According to ML-r²SCAN with hybrid band edges, an a-Al0.6Zr0.4O1.4/GaN gate stack (remark: a learned potential made the glass; this method failed a lab check) has a CBO (Al0.6Zr0.4O1.4 relative to GaN) of 2.0 eV.
According to ML-r²SCAN with hybrid band edges, an a-Lu0.9Al0.1O1.5/GaN gate stack (remark: a learned potential made the glass; this method failed a lab check) has a CBO (Lu0.9Al0.1O1.5 relative to GaN) of 1.4 eV.
At the ML-r²SCAN with hybrid band edges level, an a-SiO1.45N0.36/GaSb gate stack (remark: a learned potential made the glass; this method failed a lab check) shows a CBO (Si1O1.45N0.36 relative to GaSb) of 3.6 eV.
At the ML-r²SCAN with hybrid band edges level, an a-Si0.8Y0.2O1.38N0.35/1L-MoS2 gate stack (remark: a learned potential made the glass; this method failed a lab check) shows a CBO (Si0.8Y0.2O1.38N0.35 relative to MoS2) of 2.6 eV.
According to ML-r²SCAN with hybrid band edges, an a-Al0.8Tm0.2O1.5/4H-SiC gate stack (remark: a learned potential made the glass; this method failed a lab check; 4f levels left out) has a CBO (Al0.8Tm0.2O1.5 relative to 4H-SiC) of 0.9 eV.
At the ML-r²SCAN with hybrid band edges level, an a-Tb0.9Zn0.1O1.45/4H-SiC gate stack (remark: a learned potential made the glass; this method failed a lab check; 4f levels left out) shows a CBO (Tb0.9Zn0.1O1.45 relative to 4H-SiC) of -0.4 eV.
According to ML-r²SCAN with hybrid band edges, an a-La0.9Lu0.1O1.09N0.27/4H-SiC gate stack (remark: a learned potential made the glass; this method failed a lab check) has a CBO (La0.9Lu0.1O1.09N0.27 relative to 4H-SiC) of -0.3 eV.
According to ML-r²SCAN with hybrid band edges, an a-Si0.6Nb0.4O1.6P0.4/4H-SiC gate stack (remark: a learned potential made the glass; this method failed a lab check) has a CBO (Si0.6Nb0.4O1.6P0.4 relative to 4H-SiC) of 1.3 eV.
According to ML-r²SCAN with hybrid band edges, an a-Sr0.7Nb0.3O1.45/4H-SiC gate stack (remark: a learned potential made the glass; this method failed a lab check) has a CBO (Sr0.7Nb0.3O1.45 relative to 4H-SiC) of -0.3 eV.
According to ML-r²SCAN with hybrid band edges, amorphous Tm0.9Sn0.1O1.45 on monolayer WS2 (remark: a learned potential made the glass; this method failed a lab check; 4f levels left out) has a CBO (Tm0.9Sn0.1O1.45 relative to WS2) of 2.5 eV.
At the ML-r²SCAN with hybrid band edges level, an a-Ba2In2O5/Si3Ge gate stack (remark: a learned potential made the glass; this method failed a lab check) shows a CBO (Ba2In2O5 relative to Si3Ge) of 0.1 eV.
According to ML-r²SCAN with hybrid band edges, an a-Y0.5La0.5O0.91N0.39/GaN gate stack (remark: a learned potential made the glass; this method failed a lab check) has a CBO (Y0.5La0.5O0.91N0.39 relative to GaN) of 0.7 eV.
At the ML-r²SCAN with hybrid band edges level, amorphous Hf2Y2O7 on Ge (remark: a learned potential made the glass; this method failed a lab check) shows a CBO (Hf2Y2O7 relative to Ge) of 2.7 eV.
At the ML-r²SCAN with hybrid band edges level, an a-Zn0.6Ti0.4O1.02N0.25/4H-SiC gate stack (remark: a learned potential made the glass; this method failed a lab check) shows a CBO (Zn0.6Ti0.4O1.02N0.25 relative to 4H-SiC) of -0.5 eV.
At the ML-r²SCAN with hybrid band edges level, an a-Pr0.7Al0.3O1.5/Si3Ge gate stack (remark: a learned potential made the glass; this method failed a lab check; 4f levels left out) shows a CBO (Pr0.7Al0.3O1.5 relative to Si3Ge) of 2.2 eV.
According to ML-r²SCAN with hybrid band edges, an a-Ge0.6Nd0.4O1.2/InGaAs2 gate stack (remark: a learned potential made the glass; this method failed a lab check; 4f levels left out) has a CBO (Ge0.6Nd0.4O1.2 relative to InGaAs2) of 2.1 eV.
According to ML-r²SCAN with hybrid band edges, an a-Zr0.6Sn0.4O2/SiGe3 gate stack (remark: a learned potential made the glass; this method failed a lab check) has a CBO (Zr0.6Sn0.4O2 relative to SiGe3) of 0.8 eV.
At the ML-r²SCAN with hybrid band edges level, an a-P2O5/Ga2AsP gate stack (remark: a learned potential made the glass; this method failed a lab check) shows a CBO (P2O5 relative to Ga2AsP) of 3.6 eV.
At the ML-r²SCAN with hybrid band edges level, amorphous Er2Ti2O7 on GaN (remark: a learned potential made the glass; this method failed a lab check; 4f levels left out) shows a CBO (Er2Ti2O7 relative to GaN) of 1.0 eV.
According to ML-r²SCAN with hybrid band edges, amorphous Zn0.8Bi0.2O1.1 on monolayer MoSe2 (remark: a learned potential made the glass; this method failed a lab check) has a CBO (Zn0.8Bi0.2O1.1 relative to MoSe2) of 0.5 eV.
At the ML-r²SCAN with hybrid band edges level, an a-B0.7Si0.3O1.65/1L-MoTe2 gate stack (remark: a learned potential made the glass; this method failed a lab check) shows a CBO (B0.7Si0.3O1.65 relative to MoTe2) of 2.9 eV.
At the ML-r²SCAN with hybrid band edges level, amorphous ScTbO3 on GaN (remark: a learned potential made the glass; this method failed a lab check; 4f levels left out) shows a CBO (ScTbO3 relative to GaN) of 1.5 eV.
According to ML-r²SCAN with hybrid band edges, amorphous Lu2Hf2O7 on GaAs (remark: a learned potential made the glass; this method failed a lab check) has a CBO (Lu2Hf2O7 relative to GaAs) of 2.1 eV.
According to ML-r²SCAN with hybrid band edges, an a-Si0.7Sc0.3O1.13N0.48/1L-WS2 gate stack (remark: a learned potential made the glass; this method failed a lab check) has a CBO (Si0.7Sc0.3O1.13N0.48 relative to WS2) of 2.0 eV.
According to ML-r²SCAN with hybrid band edges, an a-Si0.7Al0.3O1.13N0.48/Si gate stack (remark: a learned potential made the glass; this method failed a lab check) has a CBO (Si0.7Al0.3O1.13N0.48 relative to Si) of 2.1 eV.
At the ML-r²SCAN with hybrid band edges level, an a-La0.5Zr0.5O1.5N0.17/GaN gate stack (remark: a learned potential made the glass; this method failed a lab check) shows a CBO (La0.5Zr0.5O1.5N0.17 relative to GaN) of 1.5 eV.
According to ML-r²SCAN with hybrid band edges, amorphous Ti0.8Al0.2O1.9 on GaN (remark: a learned potential made the glass; this method failed a lab check) has a CBO (Ti0.8Al0.2O1.9 relative to GaN) of 0.8 eV.
At the ML-r²SCAN with hybrid band edges level, an a-SiZrO4/Si gate stack (remark: a learned potential made the glass; this method failed a lab check) shows a CBO (SiZrO4 relative to Si) of 1.8 eV.
According to ML-r²SCAN with hybrid band edges, an a-ZnO/4H-SiC gate stack (remark: a learned potential made the glass; this method failed a lab check) has a CBO (ZnO relative to 4H-SiC) of -1.8 eV.
At the ML-r²SCAN with hybrid band edges level, an a-Pr0.5Si0.5O1.07N0.46/GaN gate stack (remark: a learned potential made the glass; this method failed a lab check; 4f levels left out) shows a CBO (Pr0.5Si0.5O1.07N0.46 relative to GaN) of 2.0 eV.
At the ML-r²SCAN with hybrid band edges level, an a-Tb0.8Si0.2O1.6/4H-SiC gate stack (remark: a learned potential made the glass; this method failed a lab check; 4f levels left out) shows a CBO (Tb0.8Si0.2O1.6 relative to 4H-SiC) of 0.7 eV.
At the ML-r²SCAN with hybrid band edges level, an a-SrO/GaN gate stack (remark: a learned potential made the glass; this method failed a lab check) shows a CBO (SrO relative to GaN) of 0.9 eV.